A fitted model's guesses (not calculations).

ML-DFT-HSE06 gives a Sb atom occupying a Sn lattice site (Sb_Sn) in orthorhombic As2Ba4P2Sn in Pbcn, orthorhombic (remark: further charges may be stable) a charge-state transition level (+1/0) referenced to the VBM of 0.9 eV.

ML-r²SCAN with HSE06 band edges gives a F atom occupying an O lattice site (F_O) in monoclinic manganese dioxide in C2/c, monoclinic (remark: further charges may be stable) a charge-state transition level (+1/0) referenced to the VBM of 1.9 eV.

ML-DFT-HSE06 predicts that a C atom occupying an O lattice site (C_O) in orthorhombic BeO5Zn4 in Pna21, orthorhombic (remark: further charges may be stable) has a charge-state transition level (+1/0) referenced to the VBM of 1.6 eV.

ML-DFT-HSE06 predicts that a Sr-on-Tl antisite defect (Sr_Tl) in orthorhombic O4SrTl2 in Pnma, orthorhombic (remark: further charges may be stable) has a charge-state transition level (+1/0) referenced to the VBM of 0.4 eV.